A fitted model's guesses for known or invented materials.

According to ML-r²SCAN+rVV10 with HSE06 band edges, Ir(111)/Si2N2O(110) has a Schottky barrier Φn of 4.56 eV.
At the ML-r²SCAN+rVV10 with HSE06 band edges level, Rh(001)/LaGaO3(010) shows a Schottky barrier Φn of 3.01 eV.
According to ML-r²SCAN+rVV10 with HSE06 band edges, Co(0001) on Zr-ended CaZrO3(010) (orthorhombic perovskite structure) has a Schottky barrier Φn of 2.32 eV.
According to ML-r²SCAN+rVV10 with HSE06 band edges, Zr(0001)/Sc2Si2O7(110) has a Schottky barrier Φn of 1.36 eV.
According to ML-r²SCAN+rVV10 with HSE06 band edges, Pt(111)/CeO2(111) has a Schottky barrier Φn of 0.97 eV.
At the ML-r²SCAN+rVV10 with HSE06 band edges level, Re(0001)/Sb2O3(100) shows a Schottky barrier Φn of 1.18 eV.
At the ML-r²SCAN+rVV10 with HSE06 band edges level, Sb(0001)/MgCO3(10−14) shows a Schottky barrier Φn of 2.97 eV.
At the ML-r²SCAN+rVV10 with HSE06 band edges level, Au(111) on Bi2O3(−101) (bismite structure) shows a Schottky barrier Φn of 2.07 eV.
According to ML-r²SCAN+rVV10 with HSE06 band edges, Au(001)/ZnAl2O4(001) has a Schottky barrier Φn of 2.98 eV.
At the ML-r²SCAN+rVV10 with HSE06 band edges level, Pb(111)/ZnGa2O4(001) shows a Schottky barrier Φn of 0.74 eV.
At the ML-r²SCAN+rVV10 with HSE06 band edges level, Cu(111)/MgAl2O4(001) shows a Schottky barrier Φn of 3.35 eV.
According to ML-r²SCAN+rVV10 with HSE06 band edges, Ir(001) on MgCO3(10−14) (calcite structure) has a Schottky barrier Φn of 3.31 eV.
At the ML-r²SCAN+rVV10 with HSE06 band edges level, Re(0001)/MgGa2O4(001) shows a Schottky barrier Φn of 1.51 eV.
According to ML-r²SCAN+rVV10 with HSE06 band edges, Al(111)/corundum-structured In2O3(0001) has a Schottky barrier Φn of -0.74 eV.
According to ML-r²SCAN+rVV10 with HSE06 band edges, Al(111) on Y2Si2O7(111) (thortveitite structure) has a Schottky barrier Φn of 1.80 eV.
According to ML-r²SCAN+rVV10 with HSE06 band edges, Ni(001)/ZnTiO3(10−14) has a Schottky barrier Φn of 1.45 eV.
At the ML-r²SCAN+rVV10 with HSE06 band edges level, Os(0001)/LaAlO3(10−14) shows a Schottky barrier Φn of 1.89 eV.
According to ML-r²SCAN+rVV10 with HSE06 band edges, Li(110)/YF3(010) has a Schottky barrier Φn of 2.21 eV.
At the ML-r²SCAN+rVV10 with HSE06 band edges level, Pb(001)/Li3PO4(110) shows a Schottky barrier Φn of 4.79 eV.
According to ML-r²SCAN+rVV10 with HSE06 band edges, Pt3Sn(111)/α-silicon nitride-structured Si3N4(10−10) has a Schottky barrier Φn of 4.52 eV.
At the ML-r²SCAN+rVV10 with HSE06 band edges level, Ag(001) on MgF2(110) (rutile structure) shows a Schottky barrier Φn of 2.63 eV.
At the ML-r²SCAN+rVV10 with HSE06 band edges level, Pb(001)/brookite-structured TiO2(110) shows a Schottky barrier Φn of 0.44 eV.
According to ML-r²SCAN+rVV10 with HSE06 band edges, Al(111)/tetragonal zirconia-structured ZrO2(101) has a Schottky barrier Φn of 1.24 eV.
At the ML-r²SCAN+rVV10 with HSE06 band edges level, TiAl(101)/LiGaO2(100) shows a Schottky barrier Φn of 0.92 eV.
At the ML-r²SCAN+rVV10 with HSE06 band edges level, Pt(111)/quartz-structured GeO2(0001) shows a Schottky barrier Φn of 1.16 eV.
According to ML-r²SCAN+rVV10 with HSE06 band edges, TiAl(101)/layered boron nitride-structured BN(0001) has a Schottky barrier Φn of 3.11 eV.
According to ML-r²SCAN+rVV10 with HSE06 band edges, Hf(0001) on LiGaO2(100) (β-NaFeO2 structure) has a Schottky barrier Φn of 0.78 eV.
According to ML-r²SCAN+rVV10 with HSE06 band edges, Pd(001) on Li3PO4(110) (lithiophosphate structure) has a Schottky barrier Φn of 5.02 eV.
According to ML-r²SCAN+rVV10 with HSE06 band edges, Rh(001)/PbF2(111) has a Schottky barrier Φn of 2.75 eV.
According to ML-r²SCAN+rVV10 with HSE06 band edges, Rh(111)/LaScO3(001) has a Schottky barrier Φn of 2.79 eV.
According to ML-r²SCAN+rVV10 with HSE06 band edges, Ag(111)/YAlO3(010) has a Schottky barrier Φn of 4.25 eV.
According to ML-r²SCAN+rVV10 with HSE06 band edges, Sn(100)/Si2N2O(010) has a Schottky barrier Φn of 4.26 eV.